{"compound": "hexagonal Ru", "space_group": "P6_3/mmc, no. 194", "system": "Al as a dilute alloying solute", "method": "ML-r2SCAN meta-GGA", "heat of solution ΔH_sol from the pure element [eV]": -0.64}
{"compound": "monoclinic C3V2Zr2 (201) surface", "space_group": "C2/m, no. 12", "method": "ML-r2SCAN meta-GGA", "surface energy σ [J/m^2]": 2.43}